Estimates for ideal, clean interfaces

With surrogate r2SCAN+rVV10, we obtain for Cu (111) grown on HfC (100) a work of separation W$_{sep}$ of 2.4 J m⁻².
Calculations on ScAl$_{3}$ (110) grown on Nb$_{3}$B$_{2}$ (111) with surrogate r2SCAN+rVV10 yield a work of separation W$_{sep}$ of 3.5 J m⁻².
Calculations on Na (110) in contact with fluorite-structured PbF$_{2}$ (110) with surrogate r2SCAN+rVV10 (remark: this method failed a lab check: a work of adhesion's change between two substrates) yield a work of separation W$_{sep}$ of 0.6 J m⁻².
Calculations on KErS$_{2}$ (0001) grown on Ga$_{2}$Te$_{5}$ (100) with surrogate r2SCAN+rVV10 yield a work of separation W$_{sep}$ of 0.3 J m⁻².
Calculations on I-42d ZnCN2(100) on Cmc21 Bi2GeO5(110) with surrogate r2SCAN+rVV10 yield a work of separation W$_{sep}$ of 1.1 J m⁻².
Calculations on P6/mmm LaZn5(0001) on I41/amd SrCu2O2(100) with surrogate r2SCAN+rVV10 (remark: this method failed a lab check: work of separation) yield a work of separation W$_{sep}$ of 1.6 J m⁻².
Calculations on Nb$_{2}$B$_{3}$ (010) grown on PdSb$_{2}$ (110) with surrogate r2SCAN+rVV10 yield a work of separation W$_{sep}$ of 3.3 J m⁻².
With surrogate r2SCAN+rVV10, we obtain for R-3m Y2C(0001) on Fm-3m YH2(110) a work of separation W$_{sep}$ of 1.4 J m⁻².
Calculations on TiAl (110) grown on IrO$_{2}$ (110) with surrogate r2SCAN+rVV10 yield a work of separation W$_{sep}$ of 4.6 J m⁻².
With surrogate r2SCAN+rVV10, we obtain for Co$_{2}$MnGe (110) grown on Pd$_{2}$Si (10$\bar{1}$0) a work of separation W$_{sep}$ of 3.3 J m⁻².
With surrogate r2SCAN+rVV10, we obtain for Ru (10$\bar{1}$1) grown on cubic C (111) (remark: this method failed a lab check: work of separation) a work of separation W$_{sep}$ of 5.6 J m⁻².
With surrogate r2SCAN+rVV10, we obtain for P42/mnm RuO2(101) on Fm-3m HgF2(100) (remark: this method failed a lab check: work of separation) a work of separation W$_{sep}$ of 1.8 J m⁻².